Machine-learning estimates, not calculations

We ran estimated HSE06 on B on Hf's site next to Ba on Hf's site in monoclinic HfO2 [P21/c] and found that its binding energy E_b (Fermi level at the host's own trapped hole's level, > 0 is attractive) is 0.99 eV.